LaY7O12 in C2/c, No. 15, Eu(La), in the growth that favours it most
functional: ML-r2SCAN with HSE06 band edges
remark: further charges may be stable
formation energy with Fermi level in mid gap: -0.09 eV

Cd4Te3Se in P-43m, No. 215, F(Se), in the growth that favours it most
functional: ML-r2SCAN+rVV10 with HSE06 band edges
remark: further charges may be stable
formation energy with Fermi level in mid gap: 1.03 eV

CdGaPS in R3m, No. 160, Zn(i), in the growth that favours it most
functional: ML-r2SCAN with HSE06 band edges
remark: further charges may be stable
formation energy with Fermi level in mid gap: 1.82 eV

Cu2BeSnS4 in I-42m, Ag on Cu's site, in the growth that favours it most
functional: ML-r2SCAN with HSE06 band edges
remark: further charges may be stable
formation energy with Fermi level in mid gap: 0.29 eV

GeW2Se4S in P3m1, No. 156, V(W), in the growth that favours it most
functional: ML-r2SCAN+rVV10 with HSE06 band edges
remark: further charges may be stable
formation energy with Fermi level in mid gap: 3.20 eV

MgSiAs2 in I-42d, No. 122, Mg(Si), in the growth that favours it most
functional: ML-r2SCAN+rVV10 with HSE06 band edges
remark: further charges may be stable
formation energy with Fermi level in mid gap: 1.44 eV

SrO in P6_3/mmc, No. 194, H(i), in the growth that favours it most
functional: ML-r2SCAN with HSE06 band edges
remark: further charges may be stable
formation energy with Fermi level in mid gap: 1.04 eV

NdOF in Pnma, No. 62, Te(F), in the growth that favours it most
functional: ML-r2SCAN+rVV10 with HSE06 band edges
remark: further charges may be stable
formation energy with Fermi level in mid gap: 3.11 eV

SiC in P6_3mc, No. 186, Mn(i)
functional: an ML model of the study of a defect (r2SCAN, against HSE06's band edges)
remark: further charges may be stable
defect's formation energy in mid-gap, under the growth that favours it: 5.48 eV

LaCu2AlS4 in R3m, La on S's site, in the growth that favours it most
functional: ML-r2SCAN+rVV10 with HSE06 band edges
remark: further charges may be stable
formation energy with Fermi level in mid gap: 4.31 eV

Mo3Te2O15 in Cc, No. 9, N(O), in the growth that favours it most
functional: ML-r2SCAN with HSE06 band edges
remark: further charges may be stable
formation energy with Fermi level in mid gap: 4.57 eV

Cd5OS4 in I-4m2, Ce on Cd's site, in the growth that favours it most
functional: ML-r2SCAN with HSE06 band edges
remark: further charges may be stable
formation energy with Fermi level in mid gap: 0.85 eV